Machine-learning estimates, not calculations

{"compound": "Cmc21 MoP2(010) on I4/mcm W5Si3(100)", "method": "surrogate r2SCAN+rVV10", "work of separation [J/m²]": 2.14}
{"compound": "Ir(001) coating on ScPO₄(100) (zircon structure)", "method": "surrogate r2SCAN+rVV10", "remark": "this method failed a lab check: a work of adhesion's change between two substrates", "work of separation [J/m²]": 0.94}